Values estimated by a neural network (not simulated directly)

[ML-r2SCAN] Sc2Rh5InB2 [P4/mbm]: longitudinal speed of sound = 6.1 km s⁻¹
[ML-r2SCAN] V3Cu12Ni4Pt16 [I4/mmm]: longitudinal speed of sound = 4.7 km s⁻¹
[ML-r²SCAN+rVV10] OsSeS [R3]: longitudinal speed of sound = 5.8 km s⁻¹
[ML-r²SCAN+rVV10] Ge22Tl24Bi2O6 [P-1]: longitudinal speed of sound = 2.1 km s⁻¹